| crystal | symmetry | method | energy separation to the next conduction band of the same spin [eV] |
|---|---|---|---|
| CdFe2SnO6 | No. 146 | ML-r2SCAN+U | 0.2 |
| CaMn2Cd6Pd3I24 | No. 12 | ML-r2SCAN+U+rVV10 | 0.1 |
| Cu2MgPuO6 | Cm | ML-DFT (r2SCAN) | 0.1 |
| GdAl2Bi3B2O12 | P1 | ML-r2SCAN+U | 0.5 |
| Ca2TiMoO6 | No. 14 | ML-r2SCAN+U | 0.0 |
| K3Eu(PO4)2 | No. 33 | ML-DFT (r2SCAN) | 0.0 |
| NiSnO3 | Pm | ML-r2SCAN+U | 2.0 |
| V2InSi2I8Br6 | No. 186 | ML-r2SCAN+U+rVV10 | 0.0 |
| Cr2BrCl3 | Pm | ML-r2SCAN+U+rVV10 | 0.1 |
| Fe4H4SBr4O3 | C2/m | ML-r2SCAN+U | 0.0 |
| La3Cr2Mo4O18 | C2/m | ML-r2SCAN+U | 0.1 |
| Mg4FeGa3O10 | No. 14 | ML-r2SCAN+U | 0.0 |